compound; space group; functional; resistivity–mean free path product along the best axis [×10⁻¹⁶ Ω m²]
Ti11Ni4Zn9; Cmmm; ML-DFT (r2SCAN); 12.8